Machine-learning estimates for known or invented materials (not first-principles results):

When the Hf$_{0.8}$La$_{0.2}$O$_{1.63}$N$_{0.18}$/GaAs interface is calculated with ML-r²SCAN with hybrid band edges (remark: a learned potential made the glass; this method failed a lab check), the electron barrier is 1.88 eV.
We ran ML-r²SCAN with hybrid band edges on the Ga$_{0.6}$Pr$_{0.4}$Te$_{0.91}$N$_{0.39}$/GaN interface (remark: a learned potential made the glass; this method failed a lab check; 4f levels left out) and found that its electron barrier is 0.76 eV.
We ran ML-r²SCAN with hybrid band edges on the LaYO$_3$/monolayer MoSe$_2$ interface (remark: a learned potential made the glass; this method failed a lab check) and found that its electron barrier is 3.28 eV.
When the Sr$_2$Y$_2$O$_5$/GaAs interface is calculated with ML-r²SCAN with hybrid band edges (remark: a learned potential made the glass; this method failed a lab check), the electron barrier is 1.48 eV.
When the Ho$_{0.9}$Mg$_{0.1}$O$_{1.45}$/GaN interface is calculated with ML-r²SCAN with hybrid band edges (remark: a learned potential made the glass; this method failed a lab check; 4f levels left out), the electron barrier is 1.27 eV.
When the Ba$_{0.6}$Si$_{0.4}$O$_{1.4}$/monolayer MoSe$_2$ interface is calculated with ML-r²SCAN with hybrid band edges (remark: a learned potential made the glass; this method failed a lab check), the electron barrier is 3.25 eV.
We ran ML-r²SCAN with hybrid band edges on the Si$_{0.6}$Sr$_{0.4}$O$_{1.6}$/4H-SiC interface (remark: a learned potential made the glass; this method failed a lab check) and found that its electron barrier is 1.79 eV.
When the Ba$_{0.8}$Ga$_{0.2}$O$_{0.8}$N$_{0.2}$/4H-SiC interface is calculated with ML-r²SCAN with hybrid band edges (remark: a learned potential made the glass; this method failed a lab check), the electron barrier is -0.62 eV.